Machine-learning estimates, not calculations

rocksalt ZrN, diffusion of N-site Mn via N vacancies
functional: estimated r²SCAN
migration barrier: 3.85 eV

gallium nitride GaN, N-Y pair (N<sub>i</sub>–Y<sub>Ga</sub>)
functional: ML-estimated HSE06
E<sub>b</sub> (Fermi energy at the conduction band edge, positive = bound): 0.52 eV

cubic BN, Y-Lu pair (YB–LuB)
functional: estimated HSE06
E<sub>b</sub> (Lu<sub>B</sub><sup>0</sup> + Y<sub>B</sub><sup>0</sup> + e⁻ ⇌ (Lu<sub>B</sub>–Y<sub>B</sub>)<sup>-</sup>, positive = bound): 0.25 eV

theta-Al2O3 in C2/m, C on O's site next to interstitial H
functional: ML-HSE06
E<sub>b</sub> (C<sub>O</sub><sup>0</sup> + H<sub>i</sub><sup>-</sup> ⇌ (C<sub>O</sub>–H<sub>i</sub>)<sup>-</sup>, positive = bound): 2.78 eV

Ge, Sb-Cd pair (SbGe–CdGe)
functional: ML-estimated HSE06
E<sub>b</sub> (neutral defects, positive = bound): 1.51 eV

monoclinic ZrO2 in P21/c, P on O's site next to W on Zr's site
functional: ML-predicted HSE06
E<sub>b</sub> (P<sub>O</sub><sup>-</sup> + W<sub>Zr</sub><sup>-</sup> ⇌ (P<sub>O</sub>–W<sub>Zr</sub>)<sup>2-</sup>, positive = bound): 0.54 eV

bixbyite Sc<sub>2</sub>O<sub>3</sub>, diffusion of O-site S via O vacancies, 2+ charge state
functional: ML-r²SCAN
migration barrier: 1.94 eV

TiSi2 in Fddd, Be migration by the vacancy mechanism, C54, on Ti's site, paired with a vacancy of Ti
functional: surrogate r²SCAN
migration barrier: 3.32 eV

GaAs in F-43m, O migration by the vacancy mechanism, zinc-blende, on As's site, paired with a vacancy of As, charge +2
functional: estimated HSE06
migration barrier: 2.61 eV

bixbyite In<sub>2</sub>O<sub>3</sub>, Co-Be pair (Co<sub>i</sub>–Be<sub>In</sub>)
functional: ML-estimated HSE06
remark: shallow levels aren't counted
(+/2+) CTL above the VBM: 1.27 eV

beta-Si<sub>3</sub>N<sub>4</sub>, O-La pair (ON–LaSi)
functional: ML-estimated HSE06
E<sub>b</sub> (neutral defects, positive = bound): 5.03 eV

MgO in Fm-3m, Be on Mg's site next to interstitial Cr
functional: estimated HSE06
remark: shallow levels aren't counted
(2+/3+) CTL above the VBM: 1.77 eV

HfO2 in Pca21, Ca on Hf's site next to interstitial H
functional: ML-HSE06
E<sub>b</sub> (Ca<sub>Hf</sub><sup>0</sup> + H<sub>i</sub><sup>+</sup> + h⁺ ⇌ (Ca<sub>Hf</sub>–H<sub>i</sub>)<sup>2+</sup>, positive = bound): 0.54 eV

alpha-quartz SiO<sub>2</sub>, Sr-B pair (SrSi–BSi)
functional: ML-estimated HSE06
E<sub>b</sub> (B<sub>Si</sub><sup>-</sup> + Sr<sub>Si</sub><sup>-</sup> ⇌ (B<sub>Si</sub>–Sr<sub>Si</sub>)<sup>2-</sup>, positive = bound): 0.68 eV

wurtzite BeO in P6<sub>3</sub>mc, Cu-I pair (Cu<sub>i</sub>–I<sub>O</sub>)
functional: ML-estimated HSE06
remark: shallow levels aren't counted
(2+/3+) CTL above the VBM: 2.13 eV

HfZrO4 in Pc, Al migration by the interstitial mechanism, ordered ferroelectric, charge +1
functional: ML-predicted r²SCAN
migration barrier: 1.97 eV